A fitted model's guesses for real and hypothetical materials:

- ScI3 (space group C2/m): ML-HSE06 hybrid DFT predicted SOC-corrected band gap 2.54 eV
- Pd(111) on TiB(210) (FeB structure): ML-r2SCAN+rVV10 vertical distance across the interface 1.69 angstrom
- Hg4AlSc3Na4F24 (space group Imma): ML-r2SCAN meta-GGA atomic volume 14.4 A^3/atom
- C14H8AgN5 (space group Ama2): ML-r2SCAN meta-GGA vibrational free energy F_vib at T = 100 K 188.5 meV/atom
- P42/nmc HgI2(001) on P42/mnm SnO2(100), fit 2: ML-r2SCAN+rVV10 with HSE06 band edges conduction band offset of HgI2 with respect to SnO2 1.45 eV
- BaH2F4 (space group Pmma): ML-r2SCAN shifted to the HSE06 gap Abbe number V_d 111
- SnCr8Zn3Te16 (space group R3m): ML-r2SCAN meta-GGA shear wave velocity 1.89 km s⁻¹
- Cu5Si2 (space group P-42c): ML-r2SCAN meta-GGA imaginary part of the interband dielectric function at 0.75 eV 58